Learned estimates of DFT results for possibly hypothetical materials (not calculations):

| formula | theory | interface energy per unit area [J/m^2] |
|---|---|---|
| VPd2/AlN(10-10) | ML-r2SCAN | 2.18 |
| RhSn on c-BN(001) | ML-r2SCAN | 4.82 |
| TaPd2/CdTe(001) | ML-r2SCAN | 0.80 |
| Ti2Cu3/CdTe(110) | ML-r2SCAN | 0.32 |